Estimated by a model fitted to DFT

ML-predicted r²SCAN+rVV10 run on film of K(110) on PbS(110) (remark: this method failed a lab check: work of separation) finished: work of separation per unit area = 0.8 J m⁻²
ML-predicted r²SCAN+rVV10 run on film of Ti2Se(100) on Li2AgSb(110) (remark: this method failed a lab check: work of separation) finished: work of separation per unit area = 1.7 J m⁻²
ML-predicted r²SCAN+rVV10 run on Fm-3m NiSi2(110) on Pm-3m FeCo(110) finished: work of separation per unit area = 4 J m⁻²
ML-predicted r²SCAN+rVV10 run on film of Rh(111) on V-ended SrVO3(001) (cubic perovskite type) (remark: this method has passed no lab check, and failed one on pairs that react) finished: interface separation energy = 1.8 J m⁻²
ML-predicted r²SCAN+rVV10 run on film of TaO2(100) on Pd3Sn(100) finished: work of separation per unit area = 1.6 J m⁻²
ML-predicted r²SCAN+rVV10 run on film of HoMg(110) on HfB2(10-11) finished: work of separation per unit area = 2.9 J m⁻²
ML-predicted r²SCAN+rVV10 run on film of LiZn(110) on Al(111) finished: work of separation per unit area = 1.8 J m⁻²
ML-predicted r²SCAN+rVV10 run on Pm-3m TmAu(100) on I4/mmm Y2BiO2(103) finished: work of separation per unit area = 1.9 J m⁻²
ML-predicted r²SCAN+rVV10 run on film of NbIr3(110) on YB4(100) finished: work of separation per unit area = 4.3 J m⁻²
ML-predicted r²SCAN+rVV10 run on film of MoSi2(001) on Li2O(111) (remark: this method failed a lab check: work of separation) finished: work of separation per unit area = 0.5 J m⁻²
ML-predicted r²SCAN+rVV10 run on P-3m1 SrMg2As2(10-11) on I41/a BaMoO4(101) finished: work of separation per unit area = 0.6 J m⁻²
ML-predicted r²SCAN+rVV10 run on P-6m2 WN(0001) on Pnnm Pd2B(101) finished: work of separation per unit area = 5 J m⁻²
ML-predicted r²SCAN+rVV10 run on film of Hf2S(0001) on WSi2(110) finished: work of separation per unit area = 4.4 J m⁻²
ML-predicted r²SCAN+rVV10 run on film of Hf2N2S(0001) on rhombohedral InSe(0001) finished: work of separation per unit area = 0.3 J m⁻²
ML-predicted r²SCAN+rVV10 run on film of TiSi2(001) [Cmcm] on InPO4(010) (remark: this method failed a lab check: work of separation) finished: work of separation per unit area = 1.2 J m⁻²
ML-predicted r²SCAN+rVV10 run on film of Re(10-11) on PtGe(001) finished: work of separation per unit area = 3.7 J m⁻²
ML-predicted r²SCAN+rVV10 run on R-3m RbPrSe2(10-11) on Fm-3m AgBr(100) finished: work of separation per unit area = 0.5 J m⁻²
ML-predicted r²SCAN+rVV10 run on film of Pd(111) on Ag2GeO3(010) (remark: this method failed a lab check: work of separation) finished: work of separation per unit area = 1.8 J m⁻²
ML-predicted r²SCAN+rVV10 run on film of TaNi2(110) on Cu3Al(100) finished: work of separation per unit area = 4.1 J m⁻²
ML-predicted r²SCAN+rVV10 run on film of AlSb(100) on ThSe2(100) finished: work of separation per unit area = 1.1 J m⁻²
ML-predicted r²SCAN+rVV10 run on film of PtCoO2(01-12) on FeSe2(101) (remark: this method failed a lab check: work of separation) finished: work of separation per unit area = 1.3 J m⁻²
ML-predicted r²SCAN+rVV10 run on film of Ni3C(10-14) on InSb(110) (remark: this method failed a lab check: work of separation) finished: work of separation per unit area = 2.9 J m⁻²
ML-predicted r²SCAN+rVV10 run on film of Sm2O2S(01-11) on PtS(110) finished: work of separation per unit area = 1.1 J m⁻²
ML-predicted r²SCAN+rVV10 run on film of TmIn3(100) on HfRu(110) finished: work of separation per unit area = 2.9 J m⁻²